These calculated values have been blurred a little, so none is exact

compound & space group & system & theory & remark & result \\
\hline
monoclinic HfO2 & - & complex of a N_O substitution and a Li_i interstitial & approximate HSE06 & some electrons of N_O–Li_i(-2) may be the host's own; some electrons of Li_i(-1) may be the host's own & binding energy (positive if they attract) (N_O(-1) + Li_i(-1) → N_O–Li_i(-2)) 0.25 eV \\
w-AlN & - & single Mg atom replacing Al directly beside one Zn atom in place of a host Al atom & approximate HSE06 & - & binding energy (positive if they attract) (Fermi level at the conduction band's bottom) -0.66 eV \\
Cu2O & Pn-3m & Na occupying one Cu site in the first coordination shell of Mg occupying one Cu site & approximate HSE06 & the host may rearrange around Mg_Cu–Na_Cu(-1) & thermodynamic +1/-1 level above the valence band 1.62 eV \\
Hf0.5Zr0.5O2 in hafnia's polar orthorhombic form, with Hf and Zr in alternate (001) planes & - & O vacancy beside Y on the Zr site & approximate HSE06 & the host may rearrange around Y_Zr(+1) & binding energy (Fermi level at the host's own trapped hole's level) 0.46 eV \\
4H-SiC & - & interstitial N in the first coordination shell of one As atom in place of a host Si atom & approximate HSE06 & - & ε(+1/0) − E_V 2.33 eV \\
monoclinic ZrO2 & P21/c & Mg on Zr's site next to Nb on Zr's site & approximate HSE06 & - & charge-conserving binding energy for Mg_Zr(-2) + Nb_Zr(-1) → Mg_Zr–Nb_Zr(-3) -0.19 eV \\
quartz-type GeO2 & - & Ni on interstitial sites in the +2 charge state, unpaired electrons: 2 & approximate r2SCAN & - & migration barrier (along [0 0 1]) 0.29 eV \\
diamond & - & one P atom in place of a host C atom in the first coordination shell of interstitial C & approximate HSE06 & P_C–C_i(+1) is lower with its parts further apart & binding energy (attraction positive) for P_C(+1) + C_i(0) → P_C–C_i(+1) 1.12 eV \\
alpha-quartz SiO2 & - & Ge_Si-Sn_Si pair & approximate HSE06 & - & binding energy (positive if they attract) (Fermi level at the valence band's top) -0.24 eV \\
α-Al2O3 & - & nearest-neighbour configuration of the La-on-Al substitution and H at an interstitial site & approximate HSE06 & the host may rearrange around La_Al–H_i(+3) & +3/+2 ionization level above the VBM 0.6 eV \\
Rh & - & interstitially diffusing F, fcc & approximate r2SCAN & - & energy barrier for diffusion (excluding formation) (in all three dimensions) 1.03 eV \\
hexagonal La2O3 & P-3m1 & nitrogen at an oxygen site paired with yttrium in place of one lanthanum atom & approximate HSE06 & the host may rearrange around N_O–Y_La(+3); the host may rearrange around N_O–Y_La(+2) & location of ε(+3/+2) above the valence band edge 2.07 eV \\